Estimates, from a fitted model

Columns: ML-estimated band gap [electronvolts]; ML-estimated formation energy [eV atom⁻¹]
BiCuNO (P4/nmm) = 0.86, -0.25
Nd<sub>2</sub>Se<sub>2.9</sub>O<sub>0.1</sub> = 1.96, -2.2
barium thallium gallium selenide (Ba<sub>4</sub>TlGaSe<sub>6</sub>) = 2.21, -1.7
magnesium gallium silver sulfide (Mg<sub>3</sub>GaAgS<sub>5</sub>) = 3.35, -1.2
silver chromium selenide (Ag<sub>4</sub>CrSe<sub>4</sub>) = 0.65, -0.28
ZnB₂S₄ = 3.56, -0.72
Ba2DyAsO6 = 4.52, -3.0
Cu<sub>1.71</sub>Na<sub>0.29</sub>ZnSnSe<sub>4</sub> = 1.09, -0.54
Be0.06In0.94Te0.04As0.96 = 0.57, -0.28
RbSbSeS (R-3m) = 1.72, -0.76
HgCoSCl = 1.94, -0.58
CoCu<sub>2</sub>RbI<sub>2</sub>O<sub>3</sub> = 2.13, -1.0
GaN<sub>0.95</sub>P<sub>0.05</sub> = 3.07, -0.71
hafnium zinc tin oxide (HfZn<sub>4</sub>SnO<sub>8</sub>) = 3.49, -2.3
magnesium nickel oxide (Mg<sub>0.57</sub>Ni<sub>0.43</sub>O) = 3.88, -2.3
potassium lanthanum telluride (KLaTe<sub>4</sub>) = 0.97, -1.1
lithium cadmium tin sulfide (Li<sub>2</sub>CdSn<sub>3</sub>S<sub>8</sub>) (Fd-3m) = 2.01, -0.79
Y0.1Sb1.9Te3 = 0.30, -0.19
SnH<sub>5</sub>CI<sub>2.59</sub>Br<sub>0.41</sub>N<sub>2</sub> = 1.66, -0.31
barium lanthanum manganese sulfide (Ba<sub>3</sub>LaMn<sub>2</sub>S<sub>8</sub>) = 1.54, -1.8
Ba2SiTe2Se2 = 2.13, -1.5
calcium tungsten oxide (Ca<sub>2</sub>W<sub>3</sub>O<sub>8</sub>) = 1.07, -2.5
yttrium lanthanum oxide (Y<sub>0.25</sub>La<sub>0.75</sub>O<sub>1.85</sub>) = 4.67, -3.5
Na<sub>2</sub>Ge<sub>2</sub>Se<sub>4.75</sub>S<sub>0.25</sub> = 2.38, -0.70